Approximate values: calculated results with some random noise added.

Based on approximate HSE06, the (0/−) level relative to the valence band maximum for a complex of Ca substituting for Ga and In substituting for Ga in monoclinic Ga2O3 is estimated at about 1.0 eV.
The approximate r2SCAN number for the upper-bound migration barrier for 3D percolation of diffusion of interstitial W in Al2O3 (C2/m, θ-phase, q = +2, unpaired electrons: 2) is 1.45 eV.
For reference, the approximate r2SCAN+rVV10 with HSE06 band edges valence band offset (film relative to the substrate) for a ZrO2(11-1) (P2_1/c)/ScNbO4(11-1) (P2/c) heterostructure is about 0.5 eV.
The approximate r2SCAN energy of segregation from the silicon interior to the interface for Br_i at the Ge/Si(110) heterointerface (1.59×10¹⁴ cm⁻²) (remark: another sort of site lies lower) is about -0.3 eV.
Result for thallium occupying Ge or Si lattice sites at the interface of Si0.5Ge0.5 on (001)-oriented silicon (1.69×10¹⁴ cm⁻²) (remark: the alloy is an ordered stand-in), approximate r2SCAN level, site energy inside Si0.5Ge0.5 with respect to that inside Si: -0.25 eV.
In the approximate HSE06 + SOC description of Si0.53125Ge0.46875/Si0.96875Sn0.03125 on Si(001), the valence band offset (first layer relative to the second layer) is about 0.5 eV.
For reference, the approximate r2SCAN (2+/+) level relative to the valence band maximum for F on O's site next to a vacancy of Sn in rutile SnO2 (P42/mnm) (remark: F_O–v_Sn(+2) can rearrange into a lower defect; the host may rearrange around F_O–v_Sn(+2); a lower state of F_O–v_Sn(+2) may be missing; the host may rearrange around F_O–v_Sn(+1); F_O–v_Sn can rearrange into a lower defect) is -0.13 eV.
